Surrogate-model predictions for known or invented materials.

Calculations on Ta4FeCo2RhS13 (P4mm, tetragonal) with ML-r²SCAN+rVV10 yield an estimated energy band gap of 0.00 eV.
With ML-RPBE, we obtain for the (101) surface of YFe3C (Pnma) a DFT (RPBE) adsorption energy for H* of -0.75 eV.
With ML-DFT (r2SCAN), we obtain for a neutral vacant technetium site in ScTcGe3 (P6_3/mmc, hexagonal) (Tc-rich limit) a defect formation energy of 1.15 eV.
With ML-DFT (r2SCAN), we obtain for Pd2CdIn2 (P6_3/mmc, hexagonal) a plasma frequency of 6.61 eV.
Calculations on a NiSi2(110) contact to single-layer GaTe with ML-r²SCAN+rVV10 yield an unrelaxed separation energy per unit area of 0.34 J m-2.
With ML-DFT (r2SCAN), we obtain for ZnAg4 (I4/m, tetragonal) an intrinsic resistivity at 300 K of 3.17 micro-ohm cm.
Calculations on bilayer FeGeTe3 with ML-r²SCAN+rVV10 (remark: this method failed a lab check) yield a work of separation of 0.306 J m-2.
Calculations on amorphous Sb15Ga9S4Te72 with ML-r²SCAN+D3 (remark: a learned potential made the glass) yield an E_form of -0.04 eV atom⁻¹.
Calculations on amorphous As15Se7Sb9Te69 with ML-r²SCAN+D3 (remark: a learned potential made the glass) yield an E_form of 0.08 eV atom⁻¹.
Calculations on amorphous SiO2/HfO2 with an oxide layer of 75% In and 25% Sc with ML-DFT (r2SCAN) (remark: a learned potential made the glass; this method failed a lab check; the HfO2 is largely crystalline) yield a threshold voltage shift ΔVth of -0.135 V.
Calculations on the (100) face of Pb2O(CO3) (P2_12_12_1, orthorhombic) with ML-DFT (r2SCAN) yield a VBM depth below vacuum of 5.83 eV.
Calculations on NaCaPO4 (Cmcm, orthorhombic) with ML-DFT-PBEsol yield a static relative permittivity of 9.6.
With ML-HSEsol, we obtain for Zn3AsBr3 (Pm) an estimated energy band gap of 2.31 eV.
With ML-DFT (r2SCAN), we obtain for the (310) face of La2Ni2Si2C (C2/m, monoclinic) a surface energy γ of 1.15 J m-2.
With ML-DFT (r2SCAN), we obtain for amorphous Al90H10 (mass density 2.196 g cm⁻³) (remark: a learned potential made the glass) a static relative permittivity εr of 15.0.
With ML-r²SCAN+rVV10 with HSE06 band edges, we obtain for the rhombohedral CdCl2(0001)/trigonal BaZnO2(10-10) heterojunction a VBO (CdCl2 − BaZnO2) of -2.92 eV.